formula & symmetry & case & theory & remark & result \\
\hline
SrZnCd$_2$Sn & #107 & (100) facet & ML-r2SCAN & - & work function 3.77 eV \\
GaAs$_{0.1875}$P$_{0.8125}$/GaAs$_{0.5}$P$_{0.5}$ interface (substrate: GaAs(001)) & - & - & ML-HSE06 + SOC & this method failed a lab check & conduction-band edge of GaAs$_{0.5}$P$_{0.5}$ above that of GaAs$_{0.1875}$P$_{0.8125}$ 0.17 eV \\
crystalline MoNb on an a-HfO$_2$ substrate & - & - & ML-r2SCAN & a learned potential made the glass; this method failed a lab check & effective gate work function φ$_m$,eff 3.89 eV \\
BaSb$_2$B$_2$Ge$_2$ & #157 & - & ML-r2SCAN & - & room-temperature resistivity 39.1 micro-ohm cm \\